Machine-learning estimates for possibly hypothetical materials (not simulated directly):

Q: What does ML-r2SCAN+rVV10 give for Ta2GaC(0001) on rhombohedral Al2O3(0001) (remark: this method failed a lab check)?
A: The work of separation is 1.79 J/m².

Task: estimate the ML-r2SCAN+rVV10 result for Pnma Sr2Si(001) on R-3m YOF(0001) (remark: this method failed a lab check).
Answer: work of separation 0.44 J/m²

Task: estimate the ML-r2SCAN+rVV10 result for hexagonal CdS(11-20) on BaO(100), coincidence cell 2 (remark: this method failed a lab check).
Answer: work of separation 0.61 J/m²

Task: estimate the ML-r2SCAN+rVV10 result for SrF2(110) on AlP(110) (remark: this method failed a lab check).
Answer: work of separation 1.20 J/m²

Q: What does ML-r2SCAN+rVV10 give for MgMoN2(10-12) on OsP2(101) (remark: this method failed a lab check)?
A: The work of separation is 2.73 J/m².

Task: estimate the ML-r2SCAN+rVV10 result for YGe3(010) on InP(110) (remark: this method failed a lab check).
Answer: work of separation 1.65 J/m²

Task: estimate the ML-r2SCAN+rVV10 result for Mg(0001) on BaSiO3(001) (remark: this method failed a lab check).
Answer: work of separation 0.51 J/m²

Q: What does ML-r2SCAN+rVV10 give for ZrSiO4(100) on AlP(111)B (remark: this method failed a lab check)?
A: The work of separation is 1.14 J/m².

Q: What does ML-r2SCAN+rVV10 give for PtF4(100) on Ge(110), coincidence cell 2 (remark: this method failed a lab check)?
A: The work of separation is 2.92 J/m².

Task: estimate the ML-r2SCAN+rVV10 result for Rh2S3(100) on Ba3Nb2O8(01-12) (remark: this method failed a lab check).
Answer: work of separation 0.91 J/m²

Q: What does ML-r2SCAN+rVV10 give for Si(100) on Mg2Sn(110), coincidence cell 2 (remark: this method failed a lab check)?
A: The work of separation is 1.51 J/m².

Task: estimate the ML-r2SCAN+rVV10 result for Pna21 LiB3O5(100) on P42/mnm ZnF2(101) (remark: this method failed a lab check).
Answer: work of separation 1.11 J/m²

Task: estimate the ML-r2SCAN+rVV10 result for Fm-3m Ni(111) on Pnma PrScO3(100) (remark: this method failed a lab check).
Answer: work of separation 1.66 J/m²

Q: What does ML-r2SCAN+rVV10 give for Pm-3m CsPbBr3(100) on Fm-3m Ac(100) (remark: this method failed a lab check)?
A: The work of separation is 1.54 J/m².

Task: estimate the ML-r2SCAN+rVV10 result for Ta(110) on WB(112), coincidence cell 2 (remark: this method failed a lab check).
Answer: work of separation 5.44 J/m²

Q: What does ML-r2SCAN+rVV10 give for Ag2O3(010) on Ca2Ga2O5(010) (remark: this method failed a lab check)?
A: The work of separation is 1.93 J/m².

Task: estimate the ML-r2SCAN+rVV10 result for TiO2(101) (I41/amd) on LiB3O5(100) (remark: this method failed a lab check).
Answer: work of separation 1.01 J/m²

Q: What does ML-r2SCAN+rVV10 give for CaGeN2(110) on CsF(110), coincidence cell 3 (remark: this method failed a lab check)?
A: The work of separation is 0.77 J/m².

Task: estimate the ML-r2SCAN+rVV10 result for ZrN(100) on InBr(010), coincidence cell 2 (remark: this method failed a lab check).
Answer: work of separation 0.71 J/m²

Q: What does ML-r2SCAN+rVV10 give for KBiS2(10-14) on AlSb(110) (remark: this method failed a lab check)?
A: The work of separation is 0.55 J/m².

Task: estimate the ML-r2SCAN+rVV10 result for MoSi2(110) on Ba2ZnN2(101) (remark: this method failed a lab check).
Answer: work of separation 0.94 J/m²

Q: What does ML-r2SCAN+rVV10 give for NdPt2(110) on CaPtO3(110) (remark: this method failed a lab check)?
A: The work of separation is 3.88 J/m².

Q: What does ML-r2SCAN+rVV10 give for MgAl2O4(110) on Ta2B(101) (remark: this method failed a lab check)?
A: The work of separation is 2.49 J/m².

Q: What does ML-r2SCAN+rVV10 give for Rb2P3(001) on PdCoO2(0001), coincidence cell 3 (remark: this method failed a lab check)?
A: The work of separation is 1.46 J/m².

Task: estimate the ML-r2SCAN+rVV10 result for Pnma K2SO4(001) on P-3m1 TiSe2(0001) (remark: this method failed a lab check).
Answer: work of separation 0.22 J/m²

Q: What does ML-r2SCAN+rVV10 give for CaMg2Bi2(10-11) on LaCu2(10-11), coincidence cell 2 (remark: this method failed a lab check)?
A: The work of separation is 1.31 J/m².

Task: estimate the ML-r2SCAN+rVV10 result for PbClF(001) on trigonal La2O3(01-11), coincidence cell 2 (remark: this method failed a lab check).
Answer: work of separation 0.59 J/m²

Q: What does ML-r2SCAN+rVV10 give for R-3m KNdS2(10-14) on Cmcm InI(010) (remark: this method failed a lab check)?
A: The work of separation is 0.45 J/m².

Q: What does ML-r2SCAN+rVV10 give for KF(100) on Cu2SiS3(010) (remark: this method failed a lab check)?
A: The work of separation is 0.29 J/m².

Q: What does ML-r2SCAN+rVV10 give for P63/mcm Sc5Si3(10-10) on Fm-3m Cu(100), fit 3 (remark: this method failed a lab check)?
A: The work of separation is 3.15 J/m².

Task: estimate the ML-r2SCAN+rVV10 result for Re(10-10) on MoAs(10-11) (P-6m2) (remark: this method failed a lab check).
Answer: work of separation 4.48 J/m²

Task: estimate the ML-r2SCAN+rVV10 result for NaCl(100) on Bi4Ge3O12(100) (remark: this method failed a lab check).
Answer: work of separation 0.43 J/m²